ML estimates (not simulated directly):

Q: What does an ML model of a dielectric-dependent hybrid + spin-orbit coupling give for the β-Al₀.₇₅In₀.₅Ga₀.₇₅O₃/β-Al₁.₂₅In₀.₂₅Ga₀.₅O₃ heterojunction grown on β-Al₀.₅Ga₁.₅O₃(2̄01) (remark: this method failed a lab check)?
A: The valence band offset (β-Al₀.₇₅In₀.₅Ga₀.₇₅O₃ relative to β-Al₁.₂₅In₀.₂₅Ga₀.₅O₃) is 0.5 eV.

Q: What does ML-r²SCAN+rVV10 give for Cd₃SiSbAsS₂ (space group P1, no. 1)?
A: The estimated VBM–CBM gap is 0.9 eV.

Task: estimate the ML-r2SCAN meta-GGA result for amorphous Au78Al14Ti8 oxide (remark: a learned potential made the glass).
Answer: static relative permittivity 14

Q: What does ML-r2SCAN meta-GGA give for crystalline TaYN₂/Al₂O₃ (remark: a learned potential made the glass)?
A: The unrelaxed interfacial separation energy per unit area is 1.7 J/m2.

Task: estimate the ML-r2SCAN meta-GGA result for the (011) surface of ZrNbMo (space group Imma).
Answer: work function φ 3.1 eV

Task: estimate the ML-HSE06 hybrid DFT result for Nb₄Te₃SBr₁₂ (space group P4₂/mnm, no. 136).
Answer: estimated VBM–CBM gap 1.5 eV

Task: estimate the ML-HSE06 hybrid DFT result for FeSr₄SbO₈(010) (space group Cmmm, no. 65) (from the bulk band edges).
Answer: E_vac − E_VBM 4.4 eV

Q: What does ML-DFT (PBEsol) give for ZnPd₃Sr₂(101̄0) (space group P6₃/mmc, no. 194)?
A: The work function φ is 2.7 eV.

Q: What does ML-r2SCAN meta-GGA give for Zn2Cd4Ge3Se12 (space group P-3) (remark: without LO-TO splitting)?
A: The highest optical phonon frequency at Γ is 298 1/cm.

Q: What does ML-r²SCAN+rVV10 with HSE06 band edges give for monolayer MoS2 on TiSe2 (remark: this method failed a lab check)?
A: The Φ_Bn is 1.2 eV.

Q: What does ML-r2SCAN meta-GGA give for amorphous Al₂O₃–SiO₂–TiO₂ (65.3 mol% Al₂O₃, 24.8 mol% SiO₂, 9.9 mol% TiO₂) (remark: a learned potential made the glass)?
A: The estimated gap with tail states is 3.3 eV.

Task: estimate the ML-r²SCAN+rVV10 result for In₂SrAs₂(210) (space group P2/m, no. 10).
Answer: surface energy γ 0.7 J/m2